Estimated by a model fitted to DFT

Crystal	Case	Theory	Remark	Result
4H-SiC	Si on C's site next to interstitial K	estimated HSE06	-	binding energy, neutral complex from neutral partners 0.26 eV
baddeleyite-type HfO2	Be_Hf-Mo_Hf complex	ML-estimated HSE06	shallow levels aren't counted	ε(+2/0) referenced to the valence band edge 0.95 eV
corundum (Al2O3)	Ga on Al's site next to S on O's site	ML-HSE06	-	charge-neutral pair binding energy 0.31 eV